Estimated by a model fitted to DFT

crystal & case & functional & remark & (2+/+) thermodynamic transition level above the valence band edge [eV] \\
\hline
4H-SiC & nearest-neighbor N_C–In_C pair & ML-predicted HSE & shallow levels aren't counted & 0.58 \\